* a-Y₂₅.₄Si₈.₁Sc₆.₉O₅₀.₁N₉.₆: an ML model of a learned potential ρ 4.52 g/cc
* a-Si-Al-Ca-O (cation ratio Si:Al:Ca = 63:28:9): ML-r2SCAN with HSE06's shift (remark: a learned potential made the glass; this method failed a lab check) predicted Tauc bandgap E_g 6.77 eV